# Learned estimates of DFT results for known or invented materials

[ML-r2SCAN+rVV10] film of Mo(100) on MgAl2O4(100), coincidence cell 2: shortest distance across the interface = 2.02 Å
[ML-r2SCAN+rVV10] R-3m CdCl2(0001) on R-3m SrSn2As2(0001): shortest distance across the interface = 3.59 Å
[ML-r2SCAN+rVV10] film of Hf(10-11) on CsCl(110): shortest distance across the interface = 2.67 Å
[ML-r2SCAN+rVV10] film of KNbO3(010) on PbSe(110): shortest distance across the interface = 2.47 Å
[ML-r2SCAN+rVV10] film of hexagonal NbN(10-11) on Ca4Sb2O(001): shortest distance across the interface = 2.56 Å
[ML-r2SCAN+rVV10] film of ScPdSb(100) on hexagonal MoTe2(0001): shortest distance across the interface = 2.79 Å
[ML-r2SCAN+rVV10] film of Zr5Al3C(10-10) on cubic La2O3(110): shortest distance across the interface = 1.81 Å
[ML-r2SCAN+rVV10] film of BaSnO3(110) on trigonal SiO2(10-10), coincidence cell 2: shortest distance across the interface = 1.62 Å
[ML-r2SCAN+rVV10] film of ZrIr3(111) on CaNb2O4(010): shortest distance across the interface = 2.89 Å
[ML-r2SCAN+rVV10] film of Ta(110) on AlP(100), coincidence cell 2: shortest distance across the interface = 2.48 Å
[ML-r2SCAN+rVV10] film of RuSi(100) on W2C(111): shortest distance across the interface = 2.06 Å
[ML-r2SCAN+rVV10] film of NaCl(110) on TaRu(101): shortest distance across the interface = 2.56 Å